Approximate values from a learned model (not calculations).

Q: What does ML-DFT-PBEsol give for hexagonal YIrHf3B (space group P6/mmm)?
A: The intrinsic resistivity at 300 K is 81 μΩ cm.